# Machine-learning estimates for known or invented materials (not simulated directly)

| compound | space group | case | functional | remark | result |
|---|---|---|---|---|---|
| triclinic CdC<sub>2</sub>O<sub>2</sub>As<sub>2</sub>H<sub>6</sub>I<sub>2</sub> | P-1 | - | ML-DFT-HSE06 | - | electronic permittivity 3.59 |
| BL AgTe | - | - | ML-r2SCAN+rVV10 | this method failed a lab check | work of separation 0.366 J/m² |
| SiN2 | Pbam | Ge on N's site, in the growth that favours it most | ML-r2SCAN+rVV10 with HSE06 band edges | further charges may be stable | formation energy with Fermi level in mid gap 7.07 eV |
| PbTiO3/SrZr0.75Hf0.25O3 on Ba0.5Pb0.5ZrO3(001) | - | - | an ML model of a dielectric-dependent hybrid + spin-orbit coupling | this method failed a lab check | hole barrier from the first layer into the second 1.44 eV |